Estimated by a model fitted to DFT

Task: estimate the ML-r²SCAN+rVV10 result for Fm-3m ScAs(100) on Pm-3n W(100).
Answer: work per unit area to separate the interface into two free surfaces 2.9 J/m^2

Task: estimate the ML-r²SCAN+rVV10 result for tetragonal TiSb₂(110) on tetragonal InGaP₂(100) [zincblende (110)] (remark: this method failed a lab check: work of separation).
Answer: work per unit area to separate the interface into two free surfaces 1.2 J/m^2

Task: estimate the ML-r²SCAN+rVV10 result for monoclinic Pt₃Si(110) on cubic LaPt₂(111).
Answer: work per unit area to separate the interface into two free surfaces 3.6 J/m^2

Task: estimate the ML-r²SCAN+rVV10 result for monoclinic TaSe₃(101̄) on orthorhombic V₃B₄(110).
Answer: work per unit area to separate the interface into two free surfaces 1 J/m^2

Q: What does ML-r²SCAN+rVV10 give for cubic HoTe(100) on scheelite-type SrZnF₄(001) (remark: this method failed a lab check: work of separation)?
A: The work per unit area to separate the interface into two free surfaces is 1.1 J/m^2.

Q: What does ML-r²SCAN+rVV10 give for Im-3m Ta(100) on Fd-3m TiW(110) [bcc (110)]?
A: The work per unit area to separate the interface into two free surfaces is 4.2 J/m^2.

Q: What does ML-r²SCAN+rVV10 give for Fm-3m Rh2P(110) on I4/m Ti5Se4(100)?
A: The work per unit area to separate the interface into two free surfaces is 1.4 J/m^2.

Q: What does ML-r²SCAN+rVV10 give for tetragonal AgAlS₂(103) on palmierite-type Ba₃P₂O₈(0001)?
A: The work per unit area to separate the interface into two free surfaces is 0.5 J/m^2.